Surrogate-model predictions

| Compound | Method | Remark | Work of separation [J/m²] |
|---|---|---|---|
| Nb(110) in contact with SnO(001) | ML-predicted r²SCAN+rVV10 | this method failed a lab check: a work of adhesion's change between two substrates | 1.4 |